ML estimates

Formula & Functional & Valence-band offset (film minus the substrate) [eV] \\
\hline
P-3m1 CaO2H2(0001) on I-42d CuInS2(110) & ML-r²SCAN+rVV10 with HSE06 band edges & -1.9 \\